magnesium ruthenium telluride MgRu$_5$Te (space group P4/mmm, No. 123), (112) facet | ML-r²SCAN | surface energy per unit area 1.36 J m⁻²
Rb$_3$AuO(110) on top of Mg$_3$Nb$_6$O$_{11}$(11-20) | ML-r2SCAN+rVV10 (remark: this method failed a lab check) | separation work 1.51 J m⁻²
intermetallic GaPd (space group P4/m, No. 83), (110) facet | ML-r²SCAN | DFT-r2SCAN CH$_3$ adsorption energy 0.74 eV
intermetallic NiPdZn$_6$ (space group P4/mbm, No. 127) | ML-r²SCAN | resistivity ρ at 300 K 8.4 uOhm cm
intermetallic LaCu$_2$ (space group P6$_3$/mmc, No. 194), (10-11) facet | ML-r²SCAN | WF 2.73 eV
Pa(110) on top of MgV$_2$O$_6$(201) | ML-r2SCAN+rVV10 (remark: this method failed a lab check) | separation work 3.43 J m⁻²
ZrSiO4 (space group I41/a), F on O's site | ML-HSE06 (remark: further charges may be stable) | transition level ε(1+/0) measured from the VBM 4.97 eV
IrSbSe (space group R-3, No. 148) | ML-r²SCAN | rigidity modulus 88 GPa
thallous chloroplatinate (space group #113), temp. 300 K | ML-r2SCAN+rVV10 | isotopically pure κ$_{ph}$ 0.37 W/(m K)
(20-1) Cs2Y2USe6 surface (space group C2/m) | ML-r2SCAN+rVV10 | surface energy per unit area 0.40 J m⁻²
Sc$_6$Ti$_6$ZnNi$_9$O$_{31}$ (space group P-1, No. 2) | ML-r2SCAN+U (remark: without LO-TO splitting) | ω$_{max}$(Γ) 735 cm-1
LiLa3CdO6 (space group R-3c) | ML-r²SCAN | rigidity modulus 45.5 GPa
Ba7Al3P2Au6 (space group P4/mmm), (100) surface | ML-r2SCAN+rVV10 | surface energy per unit area 0.67 J m⁻²
intermetallic YTiAl (space group I4/mmm, No. 139) | ML-PBEsol | resistivity ρ at 300 K 95 uOhm cm
a-W$_{0.07}$Ge$_{0.03}$Se$_{0.9}$ | ML-r2SCAN+rVV10 (remark: a learned potential made the glass) | formation energy per atom -0.04 eV atom⁻¹
In$_{0.5}$Al$_{0.1875}$Ga$_{0.3125}$As/CdSe heterojunction grown on InP(110) | ML-HSE06 with spin–orbit coupling (remark: this method failed a lab check) | valence-band offset (first layer minus the second layer) 0.61 eV
Pt(110) contact to 1L-phosphorene | ML-r2SCAN+rVV10 | unrelaxed work of adhesion 3.75 J m⁻²
francium platinum sulfide FrPt$_2$S$_3$ (space group R-3m, No. 166) | ML-DD-r2SCANH with spin-orbit coupling | estimated energy band gap 2.34 eV
BaSrNpScO$_6$ (space group Fm-3m, No. 225) | ML-r²SCAN | ΔE$_f$ -3.45 eV atom⁻¹
bismuth strontium iridium oxide BiSr$_2$IrO$_8$ (space group Cmmm, No. 65) | ML-HSE06 | estimated energy band gap 1.27 eV
Sn$_2$Ge$_7$Sb (space group P6$_3$mc, No. 186) | ML-r²SCAN | bulk modulus B 48.9 GPa
β-(Al$_{0.75}$In$_{0.25}$)$_2$O$_3$/β-AlGaO$_3$ heterojunction grown on β-Sc$_{0.25}$Ga$_{1.75}$O$_3$(001) | an ML model of a dielectric-dependent hybrid with spin–orbit coupling (remark: this method failed a lab check) | conduction-band offset (second layer minus the first layer) 0.10 eV
scandium niobium nitride ScNbN$_2$ (space group I4$_1$/amd, No. 141), Sc–Nb antisite pair, charge: 0 | ML-r²SCAN | ΔE for site exchange of a nearby atom pair -0.25 eV
NdCd(111) on top of GeSb$_2$Te$_4$(0001) | ML-r2SCAN+rVV10 (remark: this method failed a lab check) | separation work 2.07 J m⁻²